Estimates, from a fitted model

For each compound: ML-estimated elastic constant C44 [GPa]; ML-estimated average atomic volume [Å³]
Cr3As7: 71 16.60
TmNi2Sn: 54 16.39
Mn3V: 108 12.49
Al2.21Pt1.79: 80 15.29
Ce2ZnRhIr2In10: 42.7 21.8
GaAsS4: 21.4 23.6
Rb9ZrSb3Se2S12: 8.5 31.8
Ta0.8Ti2.2: 25.7 17.60
Al0.72Sn0.08Co6.32W0.88: 150 11.61
YHg4: 25.0 22.9
HfLu2: 34.8 27.0
CsZnF3: 22.3 17.15
Si(MoO4)2: 34.3 13.44
AlAu: 57 16.86
Na0.94Li0.06Cl: 12.9 22.2
CsBaSr2Ni2F11: 24.7 15.61
EuBr3: 9.6 30.1
Hf0.85Ta0.15C: 197 12.38
K7Ba3Co2Cl17: 8.6 28.3
NdCe: 21.3 33.8
LiCdF3 (Pm-3m): 23.3 11.96
Ba1.664Pb0.1H2.529I: 15.9 24.7
Ni0.7Rh0.3 (No. 194): 102 11.93
Sm0.04Ne0.96: 1.41 18.64
V4Sn3: 68 17.20
BaPdCl6: 13.9 25.5
ZrBr2.583Cl0.287: 8.0 30.3
Ag0.1Te0.9: 14.8 31.9
NiIr3: 199 13.44
BaMgH4O4: 18.7 10.45
Tb2.925Ca0.0486Ba0.0324Mg0.069Si3Ga1.9O12: 69 11.78
Dy0.1Cr0.9: 74 13.67